Read every value below as a machine-learned estimate of what the stated method would give, not as a calculation or measurement. Some random noise has been added.

Density functional theory with surrogate r2SCAN puts the work of separation for the Ru(0001)/Zr-ended ZrB2(0001) (aluminium diboride structure) interface after the addition of P impurities at 6.4e14 cm⁻² (remark: not checked against measurements) at 2.9 J/m².
For an interface holding C at an areal density of 7.5 nm^-2 between Fe(110) and rock salt-type TiN(001) (remark: not checked against measurements), the surrogate r2SCAN separation energy per unit area (after relaxation, impurity kept on the side that minimizes the energy) is 1.58 J/m².
For Hf occupying one Si site in the first coordination shell of the Si monovacancy in SiGe, ordered as zinc blende (the real alloy is random) (remark: all defects neutral), surrogate HSE06 gives the pair binding energy as about 2.8 eV.
In this work, the interstitial-to-cluster binding energy for Pd at an interstitial site held at the vacancy-centred BV cluster in Si (Fd-3m) (remark: all defects neutral) at the surrogate HSE06 level is 4.4 eV.
Modelling Os(0001) in contact with PbF2(110) (fluorite structure) across an interface containing 11.2 O atoms per square nanometre (remark: not checked against measurements) with surrogate r2SCAN, one finds that the work of separation after relaxation is 0.1 J/m2.
Surrogate r2SCAN+rVV10 relaxed adhesion energy (work per area to split the interface, minimized over which surface keeps the impurity) for the Sb(0001)/ruthenium diboride-type RuB2(110) junction incorporating a sheet density of 9.9e14 Cl atoms per cm² (remark: this method has passed no lab check, and failed one on pairs that react): about 0.51 J/m².
For the relaxed separation work for Y(0001) in contact with α-MoB-type MoB(112) across an interface containing 2.6 H atoms per square nanometre (remark: not checked against measurements), the surrogate r2SCAN value is 3.3 J/m².
For reference, the surrogate r2SCAN+rVV10 work of separation (relaxed, with the impurity staying on whichever surface gives the lower energy) for the CuAu(101)-on-ZnF2(110) (rutile structure) interface carrying Cl impurities at 1.1e15 cm⁻² (remark: this method failed a lab check: a work of adhesion's change between two substrates) is 0.6 J/m².
With surrogate HSE06, the neutral complex binding energy for a single Mo atom replacing Si paired with a vacant C site at nearest-neighbour distance in SiC (P63mc) is 3.0 eV.
This section concerns the Zn2Be2V complex in Si (Fd-3m) (remark: all defects neutral), whose total cluster binding energy in surrogate HSE06 is 6.24 eV.
Density functional theory with surrogate r2SCAN puts the impurity-modified work of separation for Nb(110)/TiO2-ended cubic perovskite-type BaTiO3(001) with Cr at 1 monolayer coverage between film and substrate (remark: not checked against measurements) at 2.6 J/m².
The surrogate r2SCAN result for the work of adhesion (energy per area to part the interface into relaxed surfaces, leaving the impurity where the energy is lower) of an overlayer of Cu(001) on TaN-ended Ta2N(-12-11) (ε-Fe2N structure) with Mn at an areal density of 3.9 nm^-2 at the buried interface (remark: not checked against measurements) is 3.2 J/m2.
According to surrogate r2SCAN, the segregation energy (minimum dopant energy over interface sites minus its energy within the semiconductor) for the amorphous Ta0.9Nb0.1O2.5/Si(001) heterointerface hosting a single Li interstitial (remark: an idealized interface; a learned potential made the glass) equals -1.6 eV.
Property: binding energy (drop in energy from two distant neutral defects to one neutral pair); system: the B_i defect immediately neighbouring interstitial Ru in Ge (Fd-3m); surrogate HSE06 value: 2.32 eV.
The surrogate HSE06 result for the trap binding energy (last interstitial only, all species neutral, positive if trapped) of an interstitial Sc atom trapped by a monovacancy with one Te substituted in its first shell in silicon is about 3.11 eV.
